Calculated results with some random noise added

{"compound": "HfZrO4", "space_group": "Pc", "system": "Mg on Hf's site next to Si on Hf's site, an ordered alloy", "method": "approximate HSE06", "remark": "some electrons of Mg_Hf–Si_Hf(-4) may be the host's own; Mg_Hf–Si_Hf(-4) may not be converged", "(-2/-4) level measured from the valence band maximum [eV]": 5.34}
{"compound": "rutile SnO2", "space_group": "P42/mnm", "system": "nearest-neighbour pair of a single Zn atom replacing Sn and one F atom in place of a host O atom", "method": "approximate HSE06", "0/-1 charge-state transition energy above the VBM [eV]": 0.5}
{"compound": "CuAu-I ordered InGaAs2", "space_group": "P-4m2", "system": "In vacancy, an ordered alloy", "method": "approximate HSE06", "remark": "v_In can rearrange into a lower defect", "ε(0/-1) above the valence band maximum [eV]": -0.24}
{"compound": "hexagonal BN", "system": "complex of C occupying one N site and substitutional B on the N site at nearest-neighbour separation", "method": "approximate HSE06", "transition level above valence band (+1/0) [eV]": 1.82}
{"compound": "β-Si3N4", "system": "P_Si-Si_N complex", "method": "approximate HSE06", "remark": "P_Si–Si_N(-1) can rearrange into a lower defect; P_Si–Si_N(-2) can rearrange into a lower defect; P_Si–Si_N can rearrange into a lower defect", "E(-1/-2) − E_VBM [eV]": 4.93}
{"compound": "sapphire (Al2O3)", "system": "nearest-neighbour pair of the Al monovacancy and a vacancy on the O sublattice", "method": "approximate HSE06", "remark": "v_Al–v_O(+3) can rearrange into a lower defect; the host may rearrange around v_Al–v_O(+3); the host may rearrange around v_Al–v_O(+2)", "+3/+2 charge-state transition energy above the VBM [eV]": 0.02}
{"compound": "cubic Sc2O3", "system": "nearest-neighbor pair of Si substituting for Sc and N replacing an O atom", "method": "approximate HSE06", "ε(+4/+3) referenced to the valence band edge [eV]": 1.52}
{"compound": "monoclinic ZrO2", "system": "Y on the Zr sublattice as a nearest neighbour of the Mg_Zr substitutional defect", "method": "approximate HSE06", "remark": "the host may rearrange around Mg_Zr–Y_Zr(+2); the host may rearrange around Mg_Zr–Y_Zr(+1)", "position of the +2/+1 level above the VBM [eV]": 0.47}
{"compound": "wurtzite AlN", "space_group": "P63mc", "system": "Be at an Al site paired with Ca on the Al site", "method": "approximate HSE06", "ε(-1/-2) − E_V [eV]": 2.05}
{"compound": "wurtzite GaN", "space_group": "P63mc", "system": "P atom occupying a N site beside C replacing a N atom", "method": "approximate HSE06", "transition level above valence band (+1/0) [eV]": 0.51}
{"compound": "polar orthorhombic HfO2", "space_group": "Pca21", "system": "Ta on the Hf sublattice and a single Al atom replacing Hf side by side", "method": "approximate HSE06", "remark": "some electrons of Al_Hf–Ta_Hf(-5) may be the host's own; Al_Hf–Ta_Hf(-5) may not be converged; some electrons of Al_Hf–Ta_Hf(-6) may be the host's own; Al_Hf–Ta_Hf(-6) may not be converged", "transition level above valence band (-5/-6) [eV]": 5.32}
{"compound": "bixbyite In2O3", "space_group": "Ia-3", "system": "Be on In's site", "method": "approximate HSE06", "transition level above valence band (0/-1) [eV]": 1.37}
{"compound": "diamond cubic Si", "space_group": "Fd-3m", "system": "Sb on Si's site next to Se on Si's site", "method": "approximate HSE06", "+2/+1 ionization level above the VBM [eV]": 0.29}
{"compound": "hexagonal La2O3", "system": "Si in place of one La atom paired with Zr in place of one La atom", "method": "approximate HSE06", "remark": "the host may rearrange around Si_La–Zr_La(+3)", "transition level above valence band (+3/+2) [eV]": 0.25}
{"compound": "rock-salt MgO", "system": "vacancy left by a missing O atom immediately neighbouring a single F atom replacing O", "method": "approximate HSE06", "transition level above valence band (+2/+1) [eV]": 3.58}
{"compound": "diamond", "system": "As on the C sublattice directly beside the C_i defect", "method": "approximate HSE06", "transition level above valence band (+2/+1) [eV]": 0.25}